Rough figures, taken from calculations and perturbed at random

ZnTe, As_Te-V_Te pair, q = -1, zinc-blende / approximate r2SCAN / kinetic barrier to long-range diffusion (in all three dimensions) 2.63 eV
GeO2, Fe on interstitial sites [+2], α-quartz, unpaired electrons: 4 / approximate r2SCAN / migration barrier (along [0 0 1]) 0.27 eV
TaN, Zn_Ta bound to a nearest-neighbour Ta vacancy, WC-type / approximate r2SCAN / hopping barrier for long-range diffusion (within the (0 0 1) plane) 2.93 eV
CaF2 (space group Fm-3m), mobile interstitial Al, q = +1, fluorite-type / approximate r2SCAN / kinetic barrier to long-range diffusion (in all three dimensions) 0.93 eV
zinc-blende BAs (space group F-43m), interstitial vanadium diffusion, +1 charge state, unpaired electrons: 2 / approximate r2SCAN meta-GGA / migration barrier (in all three dimensions) 2.67 eV
SnO, Cl_O with a neighbouring V_O, q = +1, tetragonal / approximate r2SCAN / migration energy (within the (0 0 1) plane) 1.09 eV
SiO2 (space group P3221), interstitial Ga diffusion, α-quartz, charge +1 / approximate HSE06 / energy barrier for diffusion (excluding formation) (along [0 0 1]) 0.12 eV
zinc-blende GaSb, Sc on the Ga site paired with a Ga vacancy in the -3 charge state / approximate HSE06 / migration energy (in all three dimensions) 1.63 eV
La2O3 (space group P-3m1), interstitial Co diffusion, hexagonal, charge 0, unpaired electrons: 1 / approximate r2SCAN / migration barrier (within the (0 0 1) plane) 0.91 eV
HfSiO4 (space group I41/amd), S migration by the interstitial mechanism, zircon-type, charge +2 / approximate r2SCAN / migration enthalpy (along [0 0 1]) 1.7 eV
TiO2 (space group I41/amd), interstitial iron diffusion, anatase, charge +3, unpaired electrons: 5 / approximate HSE06 / migration barrier (in all three dimensions) 1.56 eV
Al2O3, vacancy-assisted F on O sites (with V_O) carrying total charge +1, θ-phase / approximate r2SCAN (remark: At the highest saddle the closed shell isn't the lowest electronic state) / long-range migration barrier (along [0 1 0]) 3.35 eV
zinc-blende GaP, -2 state of the Se_P–V_P complex / approximate r2SCAN / migration barrier (in all three dimensions) 3.11 eV
SiC (space group F-43m), vacancy-mediated Ge diffusion, 3C, on Si's site, paired with a vacancy of Si, charge 0, unpaired electrons: 2 / approximate HSE06 / migration enthalpy (in all three dimensions) 5.31 eV
InGaAs2, Sb substituting As and migrating via a As vacancy with charge +1, ordered zinc-blende / approximate r2SCAN / migration barrier (in all three dimensions) 2.43 eV
Y2O3, Ar interstitial [0], bixbyite / approximate HSE06 / long-range migration barrier (in all three dimensions) 1.4 eV
In2O3 (space group Ia-3), Ar on interstitial sites in the 0 charge state, bixbyite / approximate r2SCAN / migration enthalpy (in all three dimensions) 2.77 eV
AlN (space group P63mc), mobile interstitial C with charge +2, wurtzite / approximate HSE06 / rate-limiting migration barrier (within the (0 0 1) plane) 1.45 eV
Y3Al5O12, Pd_int carrying total charge +2, garnet / approximate r2SCAN / rate-limiting migration barrier (in all three dimensions) 1.28 eV
Cu2O (space group Pn-3m), Zn migration by the interstitial mechanism, cuprite, charge 0 / approximate HSE06 / migration enthalpy (in all three dimensions) 0.57 eV
MgO, 0 state of interstitially diffusing Zn, rock-salt / approximate r2SCAN / energy barrier for diffusion (excluding formation) (in all three dimensions) 1.41 eV
crystalline InGaZnO4, with Ga and Zn ordered in rows, F on interstitial sites carrying total charge -1 / approximate r2SCAN / long-range migration barrier (along [0 1 0]) 0.96 eV
GaN, interstitial Al in the +1 charge state, wurtzite / approximate r2SCAN / migration barrier (within the (0 0 1) plane) 1.69 eV
C (space group Fd-3m), N(C) diffusing via V(C) with charge 0, diamond-cubic, unpaired electrons: 1 / approximate HSE06 / long-range migration barrier (in all three dimensions) 5.91 eV